Machine-learning estimates, not calculations

Task: estimate the ML-estimated r2SCAN+rVV10 result for Rb2ZnCl4 (001) covered by TmMg (100) (remark: this method failed a lab check: work of separation).
Answer: ideal work of separation 0.6 J m-2

Task: estimate the ML-estimated r2SCAN+rVV10 result for Sn (100) bonded to CaTiO3 (001) (remark: this method failed a lab check: a work of adhesion's change between two substrates).
Answer: ideal work of separation 0.5 J m-2

Task: estimate the ML-estimated r2SCAN+rVV10 result for P213 RhSi(100) on P4/nmm LaOBr(001) (remark: this method failed a lab check: work of separation).
Answer: ideal work of separation 0.4 J m-2

Task: estimate the ML-estimated r2SCAN+rVV10 result for Mo2C (101) covered by Er (0001).
Answer: ideal work of separation 4.1 J m-2

Q: What does ML-estimated r2SCAN+rVV10 give for YRh2 (111) covered by Pb (111)?
A: The ideal work of separation is 2.5 J m-2.

Task: estimate the ML-estimated r2SCAN+rVV10 result for Pm-3m ScRh3(110) on Fm-3m Li2Te(110) (remark: this method failed a lab check: work of separation).
Answer: ideal work of separation 1.5 J m-2

Q: What does ML-estimated r2SCAN+rVV10 give for In (101) covered by Nb2C (201)?
A: The ideal work of separation is 2.7 J m-2.

Task: estimate the ML-estimated r2SCAN+rVV10 result for Mg (0001) bonded to NbC (110) (remark: this method has passed no lab check, and failed one on pairs that react).
Answer: ideal work of separation 2.8 J m-2